Machine-learning estimates, not calculations

Task: estimate the ML-predicted HSE06 result for a nearest-neighbor pair of a Cr interstitial and Ba in place of one Hf atom in monoclinic HfO2 (P21/c).
Answer: binding energy for all-neutral constituents 4.92 eV

Q: What does ML-predicted r2SCAN give for Ar interstitial in charge state 0 in Cu2O (cuprite)?
A: The long-range migration barrier is 0.36 eV.

Q: What does ML-estimated HSE06 give for interstitial Ru, q = 0 in BeO (P63mc) (wurtzite)?
A: The migration barrier is 0.99 eV.

Task: estimate the ML-HSE06 result for the H interstitial immediately neighbouring substitutional In on the La site in hexagonal La2O3.
Answer: binding energy of the -3 complex 0.02 eV

Q: What does ML-r2SCAN give for interstitial Au diffusion in LaAlO3 (R-3c) (rhombohedral, charge +1)?
A: The migration barrier is 1.12 eV.

Q: What does ML-estimated HSE06 give for interstitial Co next to interstitial Cr in 2H-AlN (remark: shallow levels aren't counted)?
A: The +2/+1 thermodynamic level below the CBM is 2.58 eV.

Q: What does surrogate HSE06 give for Al on C's site next to Ge on C's site in 4H-SiC (remark: shallow levels aren't counted)?
A: The transition level for +2/+1 relative to the VBM is 0.32 eV.

Task: estimate the surrogate r2SCAN result for Ti-site K with an adjacent Ti vacancy in rock-salt TiN.
Answer: migration barrier 3.69 eV

Q: What does ML-predicted HSE06 give for substitutional beryllium on the gallium sublattice paired with calcium substituting for indium in CuAu-I ordered InGaAs2 (P-4m2) (an ordered alloy)?
A: The binding energy (positive if they attract) (Be_Ga(-1) + Ca_In(-1) + 2 h⁺ → Be_Ga–Ca_In(0)) is 0.02 eV.

Task: estimate the ML-r2SCAN result for vacancy-mediated Mn_Y (V_Y partner) carrying total charge -2 in YOF (R-3m) (rhombohedral).
Answer: migration barrier 3.01 eV

Task: estimate the ML-HSE06 result for Cl on N's site next to interstitial Li in hexagonal GaN.
Answer: binding energy with pair and constituents neutral 0.22 eV

Q: What does ML-HSE06 give for the +3 state of Y_int in α-Al2O3?
A: The migration barrier is 3.84 eV.